Learned estimates of DFT results for known or invented materials:

| Formula | Space group | Functional | Shear modulus G [GPa] |
|---|---|---|---|
| LaYZr2Zn4In4 | Cm | ML-r2SCAN | 52 |
| H26C22N3ClO4 | P-1 | ML-r2SCAN+rVV10 | 5.2 |
| CaP2N2 | P63/mmc | ML-r2SCAN | 60 |
| Zn12Cd3Ag2B2S4O15 | P-1 | ML-r2SCAN+rVV10 | 26.2 |